Predictions of a model fitted to DFT for materials that may not exist

We ran ML-r²SCAN+rVV10 on GeH$_{6}$ClSeO in Pbcm, orthorhombic and found that its CBM effective mass is 0.83 m_0.